Machine-learning estimates, not calculations

R-3m SrZrN2(10-14) on P-421m BaS3(001) by ML-predicted r²SCAN+rVV10 => ideal work of separation (W_sep) 0.87 J/m2
I41md TaP(001) on F-43m CdTe(110) by ML-predicted r²SCAN+rVV10 (remark: this method failed a lab check: work of separation) => ideal work of separation (W_sep) 2.08 J/m2
Pm-3m TiRe(100) on Pca21 PtGeSe(100) by ML-predicted r²SCAN+rVV10 (remark: this method failed a lab check: work of separation) => ideal work of separation (W_sep) 3.39 J/m2
Cmcm ZrSi(010) deposited on P4/mcc NbTe4(110) by ML-predicted r²SCAN+rVV10 => ideal work of separation (W_sep) 0.9 J/m2